compound	symmetry	theory	cell volume per atom [Å³/atom]
Ag3As13Ba2K2	P21	ML-DFT-r2SCAN	27.3